Output of a DFT surrogate for possibly hypothetical materials (not calculations).

ML-r2SCAN+rVV10 predicts that tetragonal CeLa2N2 [P4/nmm] has an estimated band gap of 0.00 eV.